crystal & symmetry & case & method & remark & result \\
\hline
FrF & P6$_{3}$/mmc & - & ML-r²SCAN & - & shear modulus 8.8 GPa \\
SnInWO$_{x}$ glass (Sn:In:W = 49:28:23) & - & - & ML-r²SCAN & a learned potential made the glass & static dielectric constant 14.7 \\
La$_{3}$Ga$_{4}$Si$_{4}$ & Immm & - & ML-r²SCAN & - & formation energy -0.60 eV/atom \\
C$_{24}$H$_{12}$B$_{2}$N$_{4}$O$_{4}$ & P$\bar{1}$ & - & ML-r2SCAN+rVV10 & - & electron effective mass 3.5 m_e \\
Zr-Sr-O-N glass (cation ratio Zr:Sr = 73:27, N/(N+O) = 0.17) & - & - & ML-r2SCAN+rVV10 & a learned potential made the glass & Young's modulus 106 GPa \\
Ba$_{3}$Rh(BO$_{3}$)$_{3}$ (14$\bar{5}$0) surface & R$\bar{3}$ & - & ML-r²SCAN & - & ionization potential 3.89 eV \\
amorphous Ge31Sb27Te31Se11 & - & - & ML-r2SCAN with HSE06's shift & a learned potential made the glass; this method failed a lab check & estimated Tauc gap 0.41 eV \\
O-terminated diamond (110) contacted by Ti$_{3}$Pd$_{5}$ & - & - & ML-r²SCAN & - & interface energy -2.96 J/m² \\
ScPt$_{3}$ (100) on a Ho$_{2}$O$_{3}$ (100) substrate & - & - & ML-r2SCAN+rVV10 with HSE06 band edges & this method failed a lab check; 4f levels left out & electron barrier 2.03 eV \\
monolayer SnS on NbC(100) & - & - & ML-r2SCAN+rVV10 with HSE06 band edges & this method failed a lab check & electron barrier 0.60 eV \\
SrSiO$_{3}$ & Pna2$_{1}$ & Sr$_\text{i}$ migration, ion charge: 2, path: the easiest & ML-HSE06 on a learned potential's paths & - & migration barrier 0.99 eV \\
Ca$_{6}$Te$_{4}$BrCl$_{3}$O$_{12}$ & C2/m & - & ML-r2SCAN+D4 & without LO-TO splitting & highest zone-center phonon 812 cm-1 \\